# Approximate values from a learned model for materials that may not exist (not calculations)

| Compound | Symmetry | Case | Method | Remark | Result |
|---|---|---|---|---|---|
| film of ZrRu(100) on Y6WO12(11-20) | - | - | ML-r²SCAN+rVV10 | this method failed a lab check | W_sep 1.71 J m-2 |
| germanium diselenide | Fdd2, #43 | point defect As_Ge | an ML model of the study of a defect (r²SCAN+rVV10, against HSE06's band edges) | further charges may be stable | energy of formation of the defect with the Fermi energy at the gap centre, in the growth limit that favours it 0.90 eV |
| Al2VGaO6(100) | I4_1/a, #88 | - | ML-r2SCAN meta-GGA | - | E_vac − E_VBM 4.85 eV |
| Nb3Pt electrode on a-ZrO2, interfacial oxygen 7 nm⁻² | - | - | ML-r2SCAN meta-GGA | a learned potential made the glass | ideal work of separation with unrelaxed surfaces 3.14 J m-2 |
| melt-quenched amorphous Hf0.95P0.05OxNy (N/(N+O) = 0.5) | - | - | ML-r²SCAN+rVV10 | a learned potential made the glass | energy of formation from the elements -2.65 eV/atom |
| film of Rb2PtCl6(111) on BeO(10-10) | - | - | ML-r²SCAN+rVV10 | this method failed a lab check | W_sep 0.34 J m-2 |
| YN(100) grown on Bi2OS2(001) | - | - | ML-r²SCAN+rVV10 with HSE06 band edges | - | VBO (YN relative to Bi2OS2) 0.70 eV |
| GeSb2Te4(0001) grown on tetragonal BaTiO3(100) | - | - | ML-r²SCAN+rVV10 with HSE06 band edges | - | VBO (GeSb2Te4 relative to BaTiO3) 2.27 eV |
| FePt on CdSe(10-10) | - | - | ML-r2SCAN meta-GGA | - | interface energy per unit area 1.60 J m-2 |
| KEuI3 | Cmcm | - | ML-HSE06+D3 | - | estimated band-gap energy 3.26 eV |
| TiSe2/1L WSi2N4 | - | - | ML-r²SCAN+rVV10 with HSE06 band edges | this method failed a lab check | ΦBn 2.32 eV |
| TiC(100)/1L ZrS2 | - | - | ML-r²SCAN+rVV10 with HSE06 band edges | this method failed a lab check | ΦBn 0.30 eV |
| LaScO3/NaNbO3 heterojunction, (001) orientation, at the in-plane lattice constant of KTaO3 | - | - | an ML model of a dielectric-dependent hybrid + SOC | this method failed a lab check | VBO (LaScO3 relative to NaNbO3) -0.11 eV |
| Ca2CrTaO6 | P2_1/c, #14 | - | ML-r²SCAN+U and HSE06 | - | ion-clamped dielectric constant 4.37 |
| Cs5LaMo4O16 | C2/c, #15 | point defect Mo_La | ML-HSE06 hybrid DFT | further charges may be stable | (+/0) level relative to the valence band maximum 3.15 eV |
| Zn2Ga2Sn8MoPt6 | Cmcm, #63 | - | ML-r2SCAN meta-GGA | - | formation energy -0.39 eV/atom |